Values estimated by a neural network for possibly hypothetical materials (not calculations):

When the junction between In$_{0.4375}$Ga$_{0.5625}$As$_{0.5}$P$_{0.5}$ and Al$_{0.75}$Ga$_{0.25}$As$_{0.375}$Sb$_{0.625}$, (001) orientation, at the in-plane lattice constant of AlP is calculated with ML-HSE06 with spin–orbit coupling (remark: this method failed a lab check), the ΔE$_{c}$ (Al$_{0.75}$Ga$_{0.25}$As$_{0.375}$Sb$_{0.625}$ relative to In$_{0.4375}$Ga$_{0.5625}$As$_{0.5}$P$_{0.5}$) is -0.20 eV.

When the junction between Al$_{0.4375}$Ga$_{0.5625}$Sb and AlAs$_{0.3125}$Sb$_{0.6875}$, (110) orientation, at the in-plane lattice constant of InAs is calculated with ML-HSE06 with spin–orbit coupling (remark: this method failed a lab check), the ΔE$_{c}$ (AlAs$_{0.3125}$Sb$_{0.6875}$ relative to Al$_{0.4375}$Ga$_{0.5625}$Sb) is 0.02 eV.

When the junction between InAs and In$_{0.4375}$Ga$_{0.5625}$As, (001) orientation, at the in-plane lattice constant of GaSb is calculated with ML-HSE06 with spin–orbit coupling (remark: this method failed a lab check), the ΔE$_{c}$ (In$_{0.4375}$Ga$_{0.5625}$As relative to InAs) is 0.08 eV.

When the junction between GaAs$_{0.0625}$Sb$_{0.9375}$ and Al$_{0.6875}$Ga$_{0.3125}$Sb, (001) orientation, at the in-plane lattice constant of GaAs is calculated with ML-HSE06 with spin–orbit coupling (remark: this method failed a lab check), the ΔE$_{c}$ (Al$_{0.6875}$Ga$_{0.3125}$Sb relative to GaAs$_{0.0625}$Sb$_{0.9375}$) is -0.18 eV.

When the junction between GaAs and GaAs$_{0.9375}$P$_{0.0625}$, (001) orientation, at the in-plane lattice constant of AlP$_{0.625}$Sb$_{0.375}$ is calculated with ML-HSE06 with spin–orbit coupling (remark: this method failed a lab check), the ΔE$_{c}$ (GaAs$_{0.9375}$P$_{0.0625}$ relative to GaAs) is 0.02 eV.

When CdSe/Hg0.1875Cd0.125Mg0.6875Se on CdTe(001) is calculated with ML-HSE06 with spin–orbit coupling (remark: this method failed a lab check), the ΔE$_{c}$ (Hg$_{0.1875}$Cd$_{0.125}$Mg$_{0.6875}$Se relative to CdSe) is 0.42 eV.

When the junction between Al$_{0.0625}$Ga$_{0.9375}$As and Ge, (110) orientation, at the in-plane lattice constant of Ge is calculated with ML-HSE06 with spin–orbit coupling (remark: this method failed a lab check), the ΔE$_{c}$ (Ge relative to Al$_{0.0625}$Ga$_{0.9375}$As) is -0.03 eV.

When Hg0.125Mg0.875S0.75Te0.25/InP on InP(001) is calculated with ML-HSE06 with spin–orbit coupling (remark: this method failed a lab check), the ΔE$_{c}$ (InP relative to Hg$_{0.125}$Mg$_{0.875}$S$_{0.75}$Te$_{0.25}$) is -0.42 eV.

When the junction between In$_{0.75}$Al$_{0.1875}$Ga$_{0.0625}$P and AlAs$_{0.6875}$P$_{0.3125}$, (001) orientation, at the in-plane lattice constant of Si is calculated with ML-HSE06 with spin–orbit coupling (remark: this method failed a lab check), the ΔE$_{c}$ (AlAs$_{0.6875}$P$_{0.3125}$ relative to In$_{0.75}$Al$_{0.1875}$Ga$_{0.0625}$P) is -0.12 eV.

When the junction between Al$_{0.125}$Ga$_{0.875}$As and GaAs, (001) orientation, at the in-plane lattice constant of In$_{0.25}$Ga$_{0.75}$As is calculated with ML-HSE06 with spin–orbit coupling (remark: this method failed a lab check), the ΔE$_{c}$ (GaAs relative to Al$_{0.125}$Ga$_{0.875}$As) is -0.08 eV.

We ran ML-HSE06 with spin–orbit coupling on the junction between In$_{0.8125}$Al$_{0.1875}$As$_{0.5}$P$_{0.5}$ and In$_{0.9375}$Al$_{0.0625}$P, (001) orientation, at the in-plane lattice constant of In$_{0.3125}$Al$_{0.6875}$As$_{0.875}$P$_{0.125}$ (remark: this method failed a lab check) and found that its ΔE$_{c}$ (In$_{0.9375}$Al$_{0.0625}$P relative to In$_{0.8125}$Al$_{0.1875}$As$_{0.5}$P$_{0.5}$) is 0.05 eV.

We ran ML-HSE06 with spin–orbit coupling on the junction between ZnS$_{0.3125}$Te$_{0.6875}$ and In$_{0.25}$Al$_{0.75}$P, (001) orientation, at the in-plane lattice constant of InP (remark: this method failed a lab check) and found that its ΔE$_{c}$ (In$_{0.25}$Al$_{0.75}$P relative to ZnS$_{0.3125}$Te$_{0.6875}$) is -0.37 eV.

When the junction between Ge and Si$_{0.125}$Ge$_{0.875}$, (110) orientation, at the in-plane lattice constant of Si$_{0.125}$Ge$_{0.875}$ is calculated with ML-HSE06 with spin–orbit coupling (remark: this method failed a lab check), the ΔE$_{c}$ (Si$_{0.125}$Ge$_{0.875}$ relative to Ge) is 0.01 eV.

We ran ML-HSE06 with spin–orbit coupling on the junction between Al$_{0.125}$Ga$_{0.875}$As$_{0.625}$P$_{0.375}$ and GaP, (001) orientation, at the in-plane lattice constant of Si$_{0.875}$Ge$_{0.125}$ (remark: this method failed a lab check) and found that its ΔE$_{c}$ (GaP relative to Al$_{0.125}$Ga$_{0.875}$As$_{0.625}$P$_{0.375}$) is -0.08 eV.

When the junction between Zn$_{0.4375}$Cd$_{0.5625}$Se$_{0.625}$Te$_{0.375}$ and ZnTe, (001) orientation, at the in-plane lattice constant of CdTe is calculated with ML-HSE06 with spin–orbit coupling (remark: this method failed a lab check), the ΔE$_{c}$ (ZnTe relative to Zn$_{0.4375}$Cd$_{0.5625}$Se$_{0.625}$Te$_{0.375}$) is 0.77 eV.

We ran ML-HSE06 with spin–orbit coupling on GaAs/AlAs0.1875P0.8125 on AlP(110) (remark: this method failed a lab check) and found that its ΔE$_{c}$ (AlAs$_{0.1875}$P$_{0.8125}$ relative to GaAs) is -0.38 eV.

When the junction between Al$_{0.125}$Ga$_{0.875}$As and In$_{0.6875}$Al$_{0.3125}$As$_{0.5625}$P$_{0.4375}$, (001) orientation, at the in-plane lattice constant of GaAs is calculated with ML-HSE06 with spin–orbit coupling (remark: this method failed a lab check), the ΔE$_{c}$ (In$_{0.6875}$Al$_{0.3125}$As$_{0.5625}$P$_{0.4375}$ relative to Al$_{0.125}$Ga$_{0.875}$As) is -0.04 eV.

When In0.5Ga0.5P/InAs0.4375P0.5625 on InP(001) is calculated with ML-HSE06 with spin–orbit coupling (remark: this method failed a lab check), the ΔE$_{c}$ (InAs$_{0.4375}$P$_{0.5625}$ relative to In$_{0.5}$Ga$_{0.5}$P) is -0.39 eV.

When the junction between Zn$_{0.625}$Mg$_{0.375}$Se$_{0.75}$Te$_{0.25}$ and Hg$_{0.125}$Cd$_{0.375}$Mg$_{0.5}$S, (001) orientation, at the in-plane lattice constant of InP is calculated with ML-HSE06 with spin–orbit coupling (remark: this method failed a lab check), the ΔE$_{c}$ (Hg$_{0.125}$Cd$_{0.375}$Mg$_{0.5}$S relative to Zn$_{0.625}$Mg$_{0.375}$Se$_{0.75}$Te$_{0.25}$) is -0.49 eV.

We ran ML-HSE06 with spin–orbit coupling on the junction between InP and In$_{0.125}$Al$_{0.6875}$Ga$_{0.1875}$As$_{0.875}$P$_{0.125}$, (001) orientation, at the in-plane lattice constant of InAs$_{0.5}$P$_{0.5}$ (remark: this method failed a lab check) and found that its ΔE$_{c}$ (In$_{0.125}$Al$_{0.6875}$Ga$_{0.1875}$As$_{0.875}$P$_{0.125}$ relative to InP) is 0.41 eV.

When the junction between Al$_{0.4375}$Ga$_{0.5625}$As$_{0.4375}$Sb$_{0.5625}$ and Al$_{0.125}$Ga$_{0.875}$Sb, (001) orientation, at the in-plane lattice constant of ZnTe is calculated with ML-HSE06 with spin–orbit coupling (remark: this method failed a lab check), the ΔE$_{c}$ (Al$_{0.125}$Ga$_{0.875}$Sb relative to Al$_{0.4375}$Ga$_{0.5625}$As$_{0.4375}$Sb$_{0.5625}$) is 0.07 eV.

When the junction between Al$_{0.9375}$Ga$_{0.0625}$As$_{0.3125}$Sb$_{0.6875}$ and In$_{0.625}$Al$_{0.375}$As, (001) orientation, at the in-plane lattice constant of InAs is calculated with ML-HSE06 with spin–orbit coupling (remark: this method failed a lab check), the ΔE$_{c}$ (In$_{0.625}$Al$_{0.375}$As relative to Al$_{0.9375}$Ga$_{0.0625}$As$_{0.3125}$Sb$_{0.6875}$) is -0.73 eV.

We ran ML-HSE06 with spin–orbit coupling on Zn0.625Mg0.375S0.625Se0.375/Si0.75Ge0.25 on Si0.75Ge0.25(001) (remark: this method failed a lab check) and found that its ΔE$_{c}$ (Si$_{0.75}$Ge$_{0.25}$ relative to Zn$_{0.625}$Mg$_{0.375}$S$_{0.625}$Se$_{0.375}$) is -0.31 eV.

We ran ML-HSE06 with spin–orbit coupling on the junction between Zn$_{0.1875}$Mg$_{0.8125}$S and CdSe, (001) orientation, at the in-plane lattice constant of CdSe (remark: this method failed a lab check) and found that its ΔE$_{c}$ (CdSe relative to Zn$_{0.1875}$Mg$_{0.8125}$S) is -1.21 eV.